Surrogate-model predictions

Calculations on Re hopping between interstitial positions in zinc-blende ZnS (+1 charge state) with ML-predicted DFT-r2SCAN yield a migration barrier of 1.24 eV. With estimated DFT-HSE06, we obtain for Cl hopping between interstitial positions in bixbyite yttrium sesquioxide (+1 charge state) a migration barrier of 1.66 eV. Calculations on migration of the I_{Ta}–V_{Ta} pair in WC-type tantalum(III) nitride with estimated DFT-r2SCAN yield a migration barrier of 3.81 eV. With ML-estimated DFT-r2SCAN, we obtain for Ta migration by the interstitial mechanism in SiC (P63mc) (4H, charge +3) a migration barrier of 2.15 eV. With ML-estimated DFT-r2SCAN, we obtain for migration of the N_{O}–V_{O} pair in wurtzite zinc monoxide (-1 charge state) a migration barrier of 2.77 eV. With surrogate DFT-r2SCAN, we obtain for F migration by the vacancy mechanism in C (Fd-3m) (diamond-cubic, on C's site, paired with a vacancy of C, charge -1) a migration barrier of 5.72 eV. With surrogate DFT-r2SCAN, we obtain for migration of the W_{Ge}–V_{Ge} pair in diamond-cubic germanium (-1 charge state) a migration barrier of 1.49 eV. With surrogate DFT-r2SCAN, we obtain for P hopping between interstitial positions in monoclinic hafnium(IV) oxide (+3 charge state) a migration barrier of 2.48 eV. Calculations on P hopping between interstitial positions in α-quartz germanium(IV) oxide (+3 charge state) with surrogate DFT-r2SCAN yield a migration barrier of 1.55 eV. Calculations on migration of the Re_{C}–V_{C} pair in rock-salt tantalum(IV) carbide with ML-predicted DFT-r2SCAN yield a migration barrier of 4.19 eV. With estimated DFT-r2SCAN, we obtain for Ru hopping between interstitial positions in zinc-blende ZnSe (neutral) a migration barrier of 0.84 eV. Calculations on Se hopping between interstitial positions in ordered ferroelectric hafnium zirconate (+6 charge state) with ML-DFT-r2SCAN yield a migration barrier of 2.5 eV. With ML-DFT-HSE06, we obtain for B migration by the vacancy mechanism in YOF (R-3m) (rhombohedral, on Y's site, paired with a vacancy of Y, charge -3) a migration barrier of 2.59 eV. With ML-estimated DFT-r2SCAN, we obtain for P hopping between interstitial positions in zinc-blende cadmium(II) telluride (+1 charge state) a migration barrier of 0.51 eV. Calculations on Zr hopping between interstitial positions in zinc-blende boron monoarsenide (+1 charge state) with ML-predicted DFT-r2SCAN yield a migration barrier of 2.78 eV. With ML-DFT-r2SCAN, we obtain for Br hopping between interstitial positions in bixbyite scandium sesquioxide (-1 charge state) a migration barrier of 1.67 eV.